- CaBe2As2 in P-3m1: ML-r2SCAN meta-GGA (remark: without LO-TO splitting) maximum zone-center phonon frequency (no LO-TO splitting) 476 cm^-1
- Cu3Si3Hg6P6Se4S3 in I4/mmm: ML-r2SCAN meta-GGA (remark: without LO-TO splitting) maximum zone-center phonon frequency (no LO-TO splitting) 547 cm^-1